Learned estimates of DFT results for known or invented materials (not simulated directly):

GaO8RhSb2 (space group Imm2) by ML-r²SCAN shifted to the HSE06 gap → efficiency of an ideal solar cell 0.5 μm thick by direct absorption 5 %